Surrogate-model predictions

The H_i-Li_i pair in zinc-blende GaAs was studied in surrogate HSE06 (remark: shallow levels aren't counted), where its charge transition level (+2/0) below the conduction band minimum equals 0.96 eV.

Zn replacing a Sn atom beside C replacing an O atom in rutile SnO2 (P42/mnm) was studied in ML-estimated HSE06 (remark: shallow levels aren't counted), where its CBM-referenced depth of ε(+2/0) equals 0.36 eV.

Within estimated HSE06, a Ca atom occupying an Al site next to a Mo atom occupying an Al site in sapphire (Al2O3) (remark: shallow levels aren't counted) is found to have an energy of the -1/-2 transition below the conduction band bottom of 1.4 eV.

Within ML-HSE06, F on O's site next to Sc on Ti's site in rutile TiO2 (remark: shallow levels aren't counted) is found to have a depth of the +2/0 level below the CBM of 3.08 eV.

Within ML-estimated HSE06, a F_Ge substitution paired with a F_i interstitial in diamond-cubic Ge (remark: shallow levels aren't counted) is found to have a +2/0 transition level relative to the CBM (downward) of 0.27 eV.

Within estimated HSE06, Ag on Si's site next to Pd on Si's site in diamond cubic Si (Fd-3m) (remark: shallow levels aren't counted) is found to have a depth of the 0/-1 level below the CBM of 0.52 eV.

The Ga-on-Y substitution with W substituting for Y as its nearest neighbour in bixbyite Y2O3 was studied in ML-HSE06 (remark: shallow levels aren't counted), where its +3/+2 thermodynamic level below the CBM equals 3.23 eV.

Within ML-predicted HSE06, Li on Hf's site next to Nb on Hf's site in monoclinic HfO2 (remark: shallow levels aren't counted) is found to have a transition level below conduction band (0/-2) of 4.21 eV.

A K interstitial beside substitutional F on the O sublattice in α-quartz SiO2 was studied in ML-HSE06 (remark: shallow levels aren't counted), where its 0/-2 thermodynamic level below the CBM equals 0.31 eV.